Surrogate-model predictions

{"compound": "ThN(100)/PdS2(001) stack", "method": "estimated r2SCAN+rVV10", "remark": "this method failed a lab check: work of separation", "work of interfacial separation [J/m²]": 1.62}